Rough figures, taken from calculations and perturbed at random

| compound | symmetry | system | theory | remark | result |
|---|---|---|---|---|---|
| TiO2 | - | In_Ti-V_Ti pair [-5], anatase | approximate r2SCAN | The guest and the vacancy have formal charges of one sign, so they may repel, and be kept together only by the definition | migration barrier (along [0 1 0]) 2.25 eV |
| bulk 2H-WSe2 | - | Sn on interstitial sites [+2] | approximate r2SCAN | r2SCAN's barrier changed by -0.26 eV from the smaller supercell to the larger, so it may not be converged in the cell's size | kinetic barrier to long-range diffusion (within the (0 0 1) plane) 1.05 eV |
| Ni | Fm-3m | Zn_Ni + V_Ni complex, fcc | approximate r2SCAN | - | migration enthalpy (in all three dimensions) 1.49 eV |
| SnO | P4/nmm | interstitial Cu diffusion, tetragonal, charge +1 | approximate r2SCAN | - | migration barrier (within the (0 0 1) plane) 0.8 eV |
| BeO | P63mc | F_O bound to a nearest-neighbour O vacancy with charge +3, wurtzite | approximate r2SCAN | The guest and the vacancy have formal charges of one sign, so they may repel, and be kept together only by the definition | kinetic barrier to long-range diffusion (within the (0 0 1) plane) 2.04 eV |
| C | - | mobile interstitial H, q = -1, diamond-cubic | approximate HSE06 | - | migration barrier (in all three dimensions) 2.5 eV |
| polar orthorhombic HfO2 | - | H in interstitial configuration carrying total charge +1 | approximate HSE06 | - | migration barrier (along [0 0 1]) 0.81 eV |
| bulk hexagonal BN | - | Cr atom at an interstitial site carrying total charge +1, unpaired electrons: 5 | approximate r2SCAN | - | kinetic barrier to long-range diffusion (within the (0 0 1) plane) 0.24 eV |
| GeO2 | P42/mnm | S_O with a neighbouring V_O carrying total charge +2, rutile | approximate r2SCAN | - | energy barrier for diffusion (excluding formation) (within the (0 0 1) plane) 1.73 eV |
| AlAs | F-43m | Sb(As) diffusing via V(As) [-1], zinc-blende | approximate r2SCAN | - | energy barrier for diffusion (excluding formation) (in all three dimensions) 3.01 eV |
| CaF2 | - | interstitially diffusing Mo carrying total charge +2, fluorite-type | approximate r2SCAN | r2SCAN's barrier changed by -0.50 eV from the smaller supercell to the larger, so it may not be converged in the cell's size; The program warned of excitonic_instability at the lowest form or on the highest hop, so an electronic state may not be the lowest; At the highest saddle the closed shell isn't the lowest electronic state; If the spin changes on the way, to 2 unpaired electrons, the barrier in r2SCAN in the smaller cell could be as low as 3.77 eV; If the spin changes on the way, to 4 unpaired electrons, the barrier in r2SCAN could be as low as 2.74 eV; If the spin changes on the way, to 4 unpaired electrons, the barrier in HSE06 could be as low as 2.74 eV | hopping barrier for long-range diffusion (in all three dimensions) 4.26 eV |
| GaSb | F-43m | 0 state of Ru interstitial, zinc-blende, unpaired electrons: 2 | approximate r2SCAN | The search reached its limit of time before it had tried every likely hop, so a lower path is likelier than usual | migration barrier (in all three dimensions) 0.5 eV |
| Si3N4 | P63/m | La migration by the interstitial mechanism, β-phase, charge +3 | approximate r2SCAN | - | kinetic barrier to long-range diffusion (along [0 0 1]) 0.07 eV |
| ZrSiO4 | - | Ti interstitial, q = +2, zircon-type, unpaired electrons: 2 | approximate HSE06 | - | kinetic barrier to long-range diffusion (along [0 0 1]) 0.2 eV |
| SiC | F-43m | interstitial S diffusion, 3C, charge +2 | approximate r2SCAN | - | migration barrier (in all three dimensions) 2.29 eV |
| YOF | R-3m | interstitial Zn diffusion, rhombohedral, charge +2 | approximate r2SCAN | - | hopping barrier for long-range diffusion (within the (0 0 1) plane) 2.46 eV |
| Ta | Im-3m | vacancy-mediated Re_Ta (V_Ta partner), bcc | approximate r2SCAN | - | activation energy for migration (in all three dimensions) 2.66 eV |
| ZnSe | F-43m | Pt migration by the interstitial mechanism, zinc-blende, charge 0 | approximate HSE06 | - | kinetic barrier to long-range diffusion (in all three dimensions) 0.51 eV |
| tetragonal SrTiO3 | - | diffusing Ge interstitials with charge +4 | approximate r2SCAN | - | migration enthalpy (in all three dimensions) 1.23 eV |
| Sc2O3 | - | Mo on interstitial sites in charge state +2, bixbyite, unpaired electrons: 2 | approximate HSE06 | - | migration barrier (in all three dimensions) 3 eV |
| bulk 2H-MoS2 | - | interstitial vanadium diffusion, charge state +2, unpaired electrons: 3 | approximate r2SCAN | r2SCAN's barrier changed by -0.14 eV from the smaller supercell to the larger, so it may not be converged in the cell's size | energy barrier for migration within the (0 0 1) plane 1.02 eV |
| wurtzite ZnO | - | C interstitial with charge +4 | approximate r2SCAN | - | migration barrier (within the (0 0 1) plane) 1.36 eV |
| Al2O3 | R-3c | Au interstitial carrying total charge -1, corundum | approximate r2SCAN | In r2SCAN a form with the displaced host atom further from the guest, or the host further rearranged, lies up to 0.1 eV below the lowest compact form | long-range migration barrier (in all three dimensions) 1.39 eV |
| Y2O3 | Ia-3 | S hopping via vacancies, bixbyite, on O's site, paired with a vacancy of O, charge +2 | approximate HSE06 | - | long-range migration barrier (in all three dimensions) 2.91 eV |
| ZnTe | F-43m | mobile interstitial In with charge +1, zinc-blende | approximate r2SCAN | The lowest form's or the saddle's largest moves, in the smaller cell and then in HSE06, add up to over 0.8 Å, so HSE06's value is less sure | migration enthalpy (in all three dimensions) 1.34 eV |
| WS2 | P63/mmc | +1 state of N(S) diffusing via V(S), bulk 2H | approximate r2SCAN | - | migration barrier (within the (0 0 1) plane) 3.78 eV |
| ZnS | F-43m | interstitial Pt diffusion, zinc-blende, charge 0 | approximate HSE06 | - | migration barrier (in all three dimensions) 1.25 eV |
| zinc-blende BAs | - | S(As) diffusing via V(As) in charge state 0 | approximate r2SCAN | In r2SCAN the search met a form with two or more host atoms on other elements' sites, 4.0 eV under the path's top; The program warned of excitonic_instability at the lowest form or on the highest hop, so an electronic state may not be the lowest; At the highest saddle the closed shell isn't the lowest electronic state | migration barrier (in all three dimensions) 6.89 eV |
| hexagonal La2O3 | - | Al_La-V_La pair with charge -3 | approximate HSE06 | The lowest form's or the saddle's largest moves, in the smaller cell and then in HSE06, add up to over 0.8 Å, so HSE06's value is less sure | migration barrier (within the (0 0 1) plane) 1.81 eV |
| GaAs | F-43m | W on interstitial sites, q = 0, zinc-blende | approximate r2SCAN | At the highest saddle the closed shell isn't the lowest electronic state; If the spin changes on the way, to 2 unpaired electrons, the barrier in r2SCAN in the smaller cell could be as low as 1.54 eV | long-range migration barrier (in all three dimensions) 1.79 eV |
| MgO | Fm-3m | Sn migration by the interstitial mechanism, rock-salt, charge +4 | approximate r2SCAN | - | hopping barrier for long-range diffusion (in all three dimensions) 3.42 eV |
| fcc Al | - | vacancy-mediated Cu_Al (V_Al partner) | approximate r2SCAN | - | energy barrier for diffusion (excluding formation) (in all three dimensions) 0.7 eV |